Ca3Au2Rh (space group P4/mmm) was studied in ML-r2SCAN, where its ρ_0λ product equals 13.9 ×10⁻¹⁶ Ω m².
Within ML-r2SCAN+rVV10, La4SnAsS2 (space group P2/m) is found to have a ρ_0λ product of 30.6 ×10⁻¹⁶ Ω m².
Within ML-r2SCAN, Sn2PdIrO6 (space group Fm-3m) is found to have a ρ_0λ product of 31.7 ×10⁻¹⁶ Ω m².
Y2CoP (space group Amm2) was studied in ML-r2SCAN, where its ρ_0λ product equals 38.4 ×10⁻¹⁶ Ω m².
Ta4In4MoPd26Se10S6 (space group Pmmm) was studied in ML-r2SCAN, where its ρ_0λ product equals 40.6 ×10⁻¹⁶ Ω m².
Hf4GaIrPd2 (space group P4/mmm) was studied in ML-r2SCAN, where its ρ_0λ product equals 12.5 ×10⁻¹⁶ Ω m².
Ni3Sr2Cu (space group C2/m) was studied in ML-r2SCAN, where its ρ_0λ product equals 20.7 ×10⁻¹⁶ Ω m².
Y5Sb3 (space group P63/mcm) was studied in ML-r2SCAN+rVV10, where its ρ_0λ product equals 26.6 ×10⁻¹⁶ Ω m².
NbRuIn5 (space group P4/mmm) was studied in ML-r2SCAN, where its ρ_0λ product equals 16.3 ×10⁻¹⁶ Ω m².
Within ML-r2SCAN, Sr4Pd2Zn (space group Cm) is found to have a ρ_0λ product of 36.2 ×10⁻¹⁶ Ω m².
Within ML-r2SCAN, Y3NiGa3Ge2 (space group P-62m) is found to have a ρ_0λ product of 20.5 ×10⁻¹⁶ Ω m².
Within ML-r2SCAN, Sc4Tl3Fe9Pd9Se2 (space group I4/mmm) is found to have a ρ_0λ product of 22.5 ×10⁻¹⁶ Ω m².
Within ML-r2SCAN, Hf3Si4As4 (space group Pm) is found to have a ρ_0λ product of 44.1 ×10⁻¹⁶ Ω m².
Ta3TiTe8 (space group R-3m) was studied in ML-r2SCAN+rVV10, where its ρ_0λ product equals 24.1 ×10⁻¹⁶ Ω m².
Within ML-r2SCAN, Zr2Cu2Sn (space group C2/c) is found to have a ρ_0λ product of 20.6 ×10⁻¹⁶ Ω m².
AlZn9In3Ga6Pd (space group P-62m) was studied in ML-r2SCAN, where its ρ_0λ product equals 12.9 ×10⁻¹⁶ Ω m².